Surrogate-model predictions

| crystal | method | remark | interfacial work of separation [J/m^2] |
|---|---|---|---|
| Ti(0001)/YF₃(010) stack | ML-predicted r2SCAN+rVV10 | this method failed a lab check: a work of adhesion's change between two substrates | 0.9 |
| tetragonal Ta₂Ni(211)/cubic Ca(110) junction | ML-predicted r2SCAN+rVV10 | - | 2.2 |
| trigonal Ta₂C(0001)/hexagonal CdS(0001)A junction | ML-predicted r2SCAN+rVV10 | this method failed a lab check: work of separation | 3.2 |
| cubic ZrMo₂(110)/CrB-type NiB(111) junction | ML-predicted r2SCAN+rVV10 | - | 4.4 |
| cubic Ir₃Ge₇(100)/cubic CuI(100) junction | ML-predicted r2SCAN+rVV10 | this method failed a lab check: work of separation | 1 |
| cubic FeRh(110)/hexagonal Cd(101̄0) junction | ML-predicted r2SCAN+rVV10 | - | 2.4 |
| kagome CoSn(0001)/rhombohedral Ni₃C(101̄4) junction | ML-predicted r2SCAN+rVV10 | - | 4.2 |
| Be(0001) on MoN(0001) (δ-MoN structure) | ML-predicted r2SCAN+rVV10 | this method has passed no lab check, and failed one on pairs that react | 3.7 |